A fitted model's guesses for real and hypothetical materials.

crystal & symmetry & system & method & result \\
\hline
SrIn2O4 & Fd-3m & - & ML-r2SCAN meta-GGA & direction-averaged phonon thermal conductivity of the isotopically pure crystal at room temperature from the Boltzmann transport equation with r2SCAN 9 W/m-K \\
Bi2GeS5 & P21/c & at 300 K & ML-r2SCAN+rVV10 & κ_L (isotopically pure) 0.8 W/m-K \\
La13Gd3O24 & C2 & at 300 K & ML-r2SCAN meta-GGA & κ_L (isotopically pure) 6 W/m-K \\
Si3H8C3O4 & Pmc2_1 & - & ML-r2SCAN meta-GGA & direction-averaged phonon thermal conductivity of the isotopically pure crystal at room temperature from the Boltzmann transport equation with r2SCAN 3 W/m-K \\
AlAg2BiPdO5 & P212121 & at 300 K & ML-r2SCAN meta-GGA & κ_L (isotopically pure) 2.8 W/m-K \\
Ga2Si2S7 & P2_1/c & at 300 K & ML-r2SCAN+rVV10 & κ_L (isotopically pure) 3 W/m-K \\
C4H8K2N4NiO10 & P2_1/c & at 300 K & ML-r2SCAN+U & κ_L (isotopically pure) 1.0 W/m-K \\
MgAs & Pbca & at 300 K & ML-r2SCAN meta-GGA & κ_L (isotopically pure) 5 W/m-K \\
FeSe2 & Pnnm & at 300 K & ML-r2SCAN meta-GGA & κ_L (isotopically pure) 34 W/m-K \\
SnHfO4 & P2/m & - & ML-r2SCAN meta-GGA & direction-averaged phonon thermal conductivity of the isotopically pure crystal at room temperature from the Boltzmann transport equation with r2SCAN 22 W/m-K \\
Ba2CrSbO6 & P6_3/mmc & at 300 K & ML-r2SCAN+U & κ_L (isotopically pure) 5 W/m-K \\
K2Si2H7 & P4_2mc & temperature: 300 & ML-r2SCAN meta-GGA & direction-averaged phonon thermal conductivity of the isotopically pure crystal at room temperature from the Boltzmann transport equation with r2SCAN 1.3 W/m-K \\
RbAuSe2 & P4/mbm & - & ML-r2SCAN+rVV10 & direction-averaged phonon thermal conductivity of the isotopically pure crystal at room temperature from the Boltzmann transport equation with r2SCAN 2.8 W/m-K \\
LaAuO2 & P2/c & at 300 K & ML-r2SCAN meta-GGA & κ_L (isotopically pure) 5 W/m-K \\
Cs2AuNbTe4 & Fddd & at 300 K & ML-r2SCAN+rVV10 & κ_L (isotopically pure) 0.4 W/m-K \\
NaSrBiO3 & P2_1/c & at 300 K & ML-r2SCAN meta-GGA & κ_L (isotopically pure) 2.8 W/m-K \\
Cs5Dy3P2S6O30 & P2/c & at 300 K & ML-r2SCAN meta-GGA & κ_L (isotopically pure) 0.7 W/m-K \\
triclinic BiNbO4 & - & at 300 K & ML-r2SCAN meta-GGA & κ_L (isotopically pure) 1.8 W/m-K \\
K2Na2HgP2 & R-3m & temperature: 300 & ML-r2SCAN+rVV10 & direction-averaged phonon thermal conductivity of the isotopically pure crystal at room temperature from the Boltzmann transport equation with r2SCAN 2.0 W/m-K \\
Sn2TeS & Pmc2_1 & at 300 K & ML-r2SCAN+rVV10 & κ_L (isotopically pure) 1.2 W/m-K \\
Mg2GeSe4 & I-4 & at 300 K & ML-r2SCAN+rVV10 & κ_L (isotopically pure) 5 W/m-K \\
Li4Ta3NbO12 & R3 & - & ML-r2SCAN meta-GGA & direction-averaged phonon thermal conductivity of the isotopically pure crystal at room temperature from the Boltzmann transport equation with r2SCAN 5 W/m-K \\
FrRbNaSb & P-3m1 & at 300 K & ML-r2SCAN+rVV10 & κ_L (isotopically pure) 0.7 W/m-K \\
Sc4Ag2C6O19 & Immm & - & ML-r2SCAN meta-GGA & direction-averaged phonon thermal conductivity of the isotopically pure crystal at room temperature from the Boltzmann transport equation with r2SCAN 1.6 W/m-K \\